Estimated by a model fitted to DFT

Calculations on RuAl2(001) on SnSe(100) (Pnma) with ML-r2SCAN+rVV10 yield a work of separation of 1.17 J/m².
Calculations on Pt2Ge3(201) on Pt2Si(112) with ML-r2SCAN+rVV10 yield a work of separation of 2.4 J/m².
Calculations on HfB2(10-11) on rhombohedral Ga2O3(10-11) with ML-r2SCAN+rVV10 (remark: this method failed a lab check: work of separation) yield a work of separation of 2.57 J/m².
Calculations on an Al(001) coating on VB(101) (CrB structure) with ML-r2SCAN+rVV10 (remark: this method has passed no lab check, and failed one on pairs that react) yield a work of separation of 3.37 J/m².
Calculations on Ta3Al2C(110) on NbAu2(10-10) with ML-r2SCAN+rVV10 yield a work of separation of 4.73 J/m².
With ML-r2SCAN+rVV10, we obtain for Fm-3m Ir(100) on R-3m Sb(0001) a work of separation of 2.39 J/m².
With ML-r2SCAN+rVV10, we obtain for HfSiS(001) on Y2Ti2O7(100) (remark: this method failed a lab check: work of separation) a work of separation of 1.21 J/m².
With ML-r2SCAN+rVV10, we obtain for CuMnAs(100) on RbPrSe2(0001) (remark: this method failed a lab check: work of separation) a work of separation of 0.34 J/m².